SrSn0.75Zr0.25O3/SrHfO3 grown on KNb0.75Sb0.25O3(001) was studied in an ML model of a dielectric-dependent hybrid with spin–orbit coupling (remark: this method failed a lab check), where its conduction band offset (SrHfO3 relative to SrZr0.25Sn0.75O3) equals 1.0 eV.
KNbO3/CaTi0.5Hf0.5O3 grown on CaZr0.5Ti0.5O3(001) was studied in an ML model of a dielectric-dependent hybrid with spin–orbit coupling (remark: this method failed a lab check), where its conduction band offset (CaHf0.5Ti0.5O3 relative to KNbO3) equals 1.7 eV.